Predictions of a model fitted to DFT for possibly hypothetical materials (not calculations).

ML-r²SCAN run on orthorhombic Zn₁₆Al₄Nb₇ (Imm2) finished: interband ε2 (0.5 eV) = 51
ML-r²SCAN run on orthorhombic SnZn₂Ca₃ (Cmmm) finished: interband ε2 (0.5 eV) = 46